Neural-network predictions for materials that may not exist (not first-principles results):

We ran ML-HSE06+D3 on CsMgInAs2 (Cccm) and found that its estimated band gap is 1.58 eV.

When the (120) surface of Ti2Ta3N6 (Amm2) is calculated with ML-r2SCAN meta-GGA, the work function is 3.74 eV.

When an isolated Ru impurity in Ag (Fm-3m) is calculated with ML-r2SCAN meta-GGA, the heat of solution from its element is 2.03 eV.

We ran ML-r2SCAN meta-GGA on the (100) face of intermetallic VCr4 (Fmmm) and found that its work function is 4.13 eV.